- monoclinic P2 Se6 Sr2 in No. 14: ML-r²SCAN+rVV10 energy offset of the second conduction band from the first 0.00 eV
- TbBi2O4Br in P4/mmm: ML-DFT-r2SCAN energy offset of the second conduction band from the first 2.27 eV
- monoclinic Cs2 I4 K1 Tl1 in No. 10: ML-r²SCAN+rVV10 energy offset of the second conduction band from the first 0.48 eV
- orthorhombic Ga1 S2 Tl1 in No. 46: ML-DFT-r2SCAN energy offset of the second conduction band from the first 1.04 eV
- triclinic C24H34P2O2Si2 in No. 2: ML-r²SCAN+rVV10 energy offset of the second conduction band from the first 0.07 eV
- tetragonal Cs1 I3 O12 Sn4 in No. 122: ML-DFT-r2SCAN energy offset of the second conduction band from the first 0.22 eV
- monoclinic N3 O9 Y1 in No. 14: ML-r²SCAN+rVV10 energy offset of the second conduction band from the first 0.02 eV
- Ba4HfN4 in P-1: ML-DFT-r2SCAN energy offset of the second conduction band from the first 0.35 eV
- triclinic Hf3 O12 Sr4 Ti1 in No. 2: ML-DFT-r2SCAN energy offset of the second conduction band from the first 0.02 eV
- orthorhombic Br4 Ga3 Tl1 in No. 65: ML-r²SCAN+rVV10 energy offset of the second conduction band from the first 0.26 eV
- orthorhombic Ca2 Cd1 O12 S3 in No. 45: ML-DFT-r2SCAN energy offset of the second conduction band from the first 1.15 eV
- hexagonal H4 Li1 Rb1 Zn1 in No. 173: ML-DFT-r2SCAN energy offset of the second conduction band from the first 0.14 eV
- orthorhombic B1 Cs1 Rb2 Se3 in No. 59: ML-r²SCAN+rVV10 energy offset of the second conduction band from the first 0.05 eV
- monoclinic Cs2 Pb1 Se4 Zn2 in No. 12: ML-r²SCAN+rVV10 energy offset of the second conduction band from the first 0.62 eV
- triclinic Al1 As2 Ba2 H2 O10 Tl1 in No. 2: ML-DFT-r2SCAN energy offset of the second conduction band from the first 0.66 eV
- triclinic C15H15ClO2 in No. 2: ML-r²SCAN+rVV10 energy offset of the second conduction band from the first 0.06 eV